formula  space group  system  functional  remark  result
F3 Sc1  Pmmn  -  ML-r2SCAN+rVV10  -  estimated energy band gap 6.81 eV
melt-quenched amorphous Mg0.51Si0.44Ga0.05O1.465  -  -  an ML model of a learned potential  -  mass density (ρ) 2.73 g/cc
Ca2 S1 Te1 (0001) surface  R3m  -  ML-DFT-r2SCAN  -  valence band maximum below the vacuum level 5.27 eV
Ni1 O4 W1  P2/c  vacant O site  ML-DFT-HSE06  further charges may be stable  (1+/0) defect level above the top of the valence band 3.14 eV